These calculated values have been blurred a little, so none is exact.

What does approximate HSE06 hybrid DFT give for the binding energy (Ga_Si (q = -1) + P_Si (q = +1) ⇌ (Ga_Si–P_Si) (q = 0), energy cost of separating the pair) of the Ga–P complex (Ga_Si–P_Si) in diamond cubic Si (Fd-3m)? about 1.10 eV.
For reference, the approximate HSE06 hybrid DFT binding energy (Va_O (q = +2) + Va_O (q = +2) ⇌ (Va_O–Va_O) (q = +4), energy cost of separating the pair) for an oxygen divacancy (Va_O–Va_O) in HfSiO₄ (I4₁/amd) is about 1.65 eV.
For the F–Ti complex (F_O–Ti_Zr) in baddeleyite (ZrO₂), we find the approximate r2SCAN meta-GGA binding energy (F_O (q = +1) + Ti_Zr (q = -1) ⇌ (F_O–Ti_Zr) (q = 0), energy cost of separating the pair) to be about 0.19 eV.
The binding energy (C_O (q = +2) + Ge_Zr (q = 0) ⇌ (C_O–Ge_Zr) (q = +2), energy cost of separating the pair) for the C–Ge complex (C_O–Ge_Zr) in baddeleyite (ZrO₂), according to approximate PBE0, is about 3.39 eV.
Within approximate HSE06 hybrid DFT, the binding energy (n-type limit, EF = Ec, energy cost of separating the pair) for Ga on Cd's site next to In on Cd's site in zinc-blende CdTe (F-43m) comes to 0.3 eV.
In the approximate PBE0 description of the Ti–H complex (Ti_Hf–Hᵢ) in ferroelectric orthorhombic HfO₂, the binding energy (Ti_Hf (q = 0) + Hᵢ (q = +1) ⇌ (Ti_Hf–Hᵢ) (q = +1), energy cost of separating the pair) is about 0.22 eV.
In the case of the F–Si complex (F_O–Si_Hf) in HfO₂ (Pca2₁), the binding energy (F_O (q = +1) + Si_Hf (q = -2) ⇌ (F_O–Si_Hf) (q = -1), energy cost of separating the pair) from approximate r2SCAN meta-GGA is 1.2 eV.
